# Approximate values from a learned model for possibly hypothetical materials (not simulated directly)

ML-r2SCAN predicts that Y₆AsP₂S₃ (space group C2/m) has a Poisson ratio of 0.23.

ML-r2SCAN predicts that Ca7Ta9Ga7PbO41 (space group P3m1) has a Poisson ratio of 0.30.

ML-r2SCAN gives the calcium scandium zirconium oxide Ca₂ScZrO₆ (space group P2₁/c) a Poisson ratio of 0.30.

ML-r2SCAN+U gives Ca4CoO6 (space group R-3c) a Poisson ratio of 0.26.

ML-r2SCAN gives ThTiSi3 (space group P63/mmc) a Poisson ratio of 0.22.

ML-r2SCAN gives LiAlGe (space group F-43m) a Poisson ratio of 0.16.

ML-r2SCAN+rVV10 predicts that magnesium diiodide (MgI₂) (space group P2₁/m) has a Poisson ratio of 0.26.

ML-r2SCAN predicts that Zr₅Sc₄Zn₃Pd₅ intermetallic (space group I4̄m2) has a Poisson ratio of 0.36.

ML-r2SCAN predicts that the thorium tin oxide ThSn₃O₈ (space group Immm) has a Poisson ratio of 0.31.

ML-r2SCAN gives CaZn2PdSi (space group F-43m) a Poisson ratio of 0.36.

ML-r2SCAN predicts that TiCr₈SnRu₃W₃ (space group P3m1) has a Poisson ratio of 0.28.

ML-r2SCAN gives the calcium manganese phosphide CaMnP₂ (space group P4/nmm) a Poisson ratio of 0.25.